Properties predicted by machine learning (not first-principles results).

Calculations on the (213) surface of BInN2 (I-42m) (from the bulk band edges) with ML-HSE06 hybrid DFT yield an ionization potential of 5.60 eV.
Calculations on the (111) surface of LiY2AgTe4 (P2/m) (from the bulk band edges) with ML-r2SCAN+rVV10 yield an ionization potential of 4.85 eV.
With ML-r2SCAN+rVV10, we obtain for the (001) surface of K2S2 (Cmce) (from the bulk band edges) an ionization potential of 3.13 eV.
With ML-r2SCAN+rVV10, we obtain for the (131) surface of BaLaAuS3 (Cmcm) (from the bulk band edges) an ionization potential of 4.55 eV.
Calculations on the (001) surface of CsNbV2F9 (Pnnm) (from the bulk band edges) with ML-HSE06 hybrid DFT yield an ionization potential of 4.18 eV.
With ML-r2SCAN+U, we obtain for the (11-23) surface of La2ScAlO6 (R-3) (from the bulk band edges) an ionization potential of 6.42 eV.
Calculations on the (112) surface of Gd3SbO3 (C2/m) (from the bulk band edges) with ML-HSE06 hybrid DFT yield an ionization potential of 3.28 eV.
Calculations on the (010) surface of MgCd2Se3 (Cmc21) (from the bulk band edges) with ML-HSE06 hybrid DFT yield an ionization potential of 6.64 eV.
Calculations on the (001) surface of FeVO4 (P2/c) (from the bulk band edges) with ML-r2SCAN meta-GGA yield an ionization potential of 7.68 eV.
Calculations on the (100) surface of KB2V4O16 (P-1) (from the bulk band edges) with ML-HSE06 hybrid DFT yield an ionization potential of 8.10 eV.
With ML-HSE06 hybrid DFT, we obtain for the (01-12) surface of NiZrF6 (R-3) (from the bulk band edges) an ionization potential of 10.18 eV.
Calculations on the (001) surface of CaMoO4 (P-1) (from the bulk band edges) with ML-HSE06 hybrid DFT yield an ionization potential of 8.84 eV.
With ML-r2SCAN+rVV10, we obtain for the (123) surface of ScAl7Ga3Sb6P5 (I4) (from the bulk band edges) an ionization potential of 5.09 eV.
With ML-r2SCAN meta-GGA, we obtain for the (102) surface of Mg4TiS4 (I-42m) (from the bulk band edges) an ionization potential of 3.59 eV.
With ML-r2SCAN+rVV10, we obtain for the (0001) surface of La2O3 (P-3m1) (from the bulk band edges) an ionization potential of 5.75 eV.
Calculations on the (011) surface of SrNiF5 (P21/c) (from the bulk band edges) with ML-HSE06 hybrid DFT yield an ionization potential of 9.75 eV.
Calculations on the (001) surface of Rh2O3(II) (from the bulk band edges) with ML-HSE06 hybrid DFT yield an ionization potential of 7.17 eV.
Calculations on the (010) surface of Na2MnS2 (Ibam) (from the bulk band edges) with ML-HSE06 hybrid DFT yield an ionization potential of 4.90 eV.
Calculations on the (103) surface of Ba2CaTe3 (Fddd) (from the bulk band edges) with ML-r2SCAN meta-GGA yield an ionization potential of 4.55 eV.
Calculations on the (11-20) surface of HgAl4As4S (R3m) (from the bulk band edges) with ML-HSE06 hybrid DFT yield an ionization potential of 5.74 eV.
Calculations on the (101) surface of ZrGe15Te3Se15 (C2/m) (from the bulk band edges) with ML-HSE06 hybrid DFT yield an ionization potential of 4.82 eV.
With ML-r2SCAN meta-GGA, we obtain for the (111) surface of Nb2SiO7 (C2) (from the bulk band edges) an ionization potential of 8.05 eV.
Calculations on the (112) surface of MgSiAs2 (I-42d) (from the bulk band edges) with ML-r2SCAN meta-GGA yield an ionization potential of 5.34 eV.
Calculations on the (10-1) surface of Sc3Cd4BiAs2O7 (P-1) (from the bulk band edges) with ML-HSE06 hybrid DFT yield an ionization potential of 4.16 eV.